Predictions of a model fitted to DFT for known or invented materials:

crystal; space group; case; functional; remark; result
Na3PdH5; P4/mbm; -; ML-r²SCAN; -; hole mass 0.9 m_e
rhombohedral RaPbF6; R-3; -; ML-r²SCAN; -; static permittivity 9
monoclinic Th3Bi2O2 (001); C2/m; -; ML-r²SCAN; -; work function 3.2 eV
monoclinic Mg2Ni9O13 (010); Cm; -; ML-r²SCAN; -; surface energy 1.6 J/m2
tetragonal Ag2MnGeS4; I-42m; -; ML-r²SCAN; without LO-TO splitting; top optical phonon 371 cm-1
amorphous Ba0.7Si0.3O1.3 on GaN; -; -; ML-r²SCAN with hybrid band edges; "a learned potential made the glass; this method failed a lab check"; electron barrier 1.7 eV
PbHfO3/Na0.5Ag0.5TaO3 on LSAT(001); -; -; an ML model of a dielectric-dependent hybrid with spin–orbit coupling; this method failed a lab check; hole barrier from the first layer into the second 0.4 eV
orthorhombic HgCaTe2; Pna2_1; at 300 K; ML-r²SCAN+rVV10; -; isotopically pure lattice thermal conductivity 0.4 W/(m K)
monoclinic BiGaHfO5 (111); C2/c; from the bulk band edges; ML-r²SCAN; -; ionization energy 6.1 eV
Mg4Al6O13; Pca21; at 300 K; ML-r²SCAN; -; isotopically pure lattice thermal conductivity 11 W/(m K)
KNbO3/Sr0.5Ca0.5HfO3 heterojunction, strained to PbSnO3 (001); -; -; an ML model of a dielectric-dependent hybrid with spin–orbit coupling; this method failed a lab check; electron barrier from the first layer into the second 3.1 eV
triclinic Lu8O11; P-1; -; ML-r²SCAN; -; hole mass 2.3 m_e
WSi2 in contact with ZnSe(110); -; -; ML-r²SCAN; -; interface energy 2.1 J/m²
bcc Li(100)/fcc Cu(100) stack; -; -; ML-r²SCAN+rVV10; this method failed a lab check; work of separation 2.0 J/m²
tetragonal HfNiIr2 (001); P4/mmm; -; ML-r²SCAN; -; work function 4.3 eV
cubic SrF2(111)/trigonal BaMg2As2(10-11) stack; -; -; ML-r²SCAN+rVV10; this method failed a lab check; work of separation 0.5 J/m²
CaMnBiAsPd; I-4m2; -; ML-r²SCAN; -; bulk modulus 63 GPa
amorphous AgTe (atomic ratio Ag:Te = 67:33); -; -; ML-r²SCAN; a learned potential made the glass; static dielectric constant 23
SrZrO3/PbZr0.75Sn0.25O3 heterojunction, strained to K0.5Ag0.5TaO3 (001); -; -; an ML model of a dielectric-dependent hybrid with spin–orbit coupling; this method failed a lab check; electron barrier from the first layer into the second -1.6 eV
tetragonal Li6MgO4; P4_2/nmc; -; ML-r²SCAN; -; mean lattice thermal conductivity with one isotope of each element at 300 K by the Boltzmann equation in r2SCAN 7 W/(m K)
hexagonal Ti7Cr7Si8OsRu (10-11); P-62m; -; ML-r²SCAN; -; work function 4.0 eV
Ni3Sn4 in contact with InAlP2(001); -; -; ML-r²SCAN with HSE06 band edges; this method failed a lab check; electron barrier 1.2 eV
orthorhombic Sr6TiO8; Pmn2_1; -; ML-r²SCAN, quasi-harmonic to first order; -; mean linear thermal expansion at 300 K by r2SCAN 11 10⁻⁶/K
hexagonal GaN(10-10) grown on rhombohedral CaCN2(11-20), coincidence cell 2; -; -; ML-r²SCAN+rVV10 with HSE06 band edges; -; valence offset (film less substrate) 0.0 eV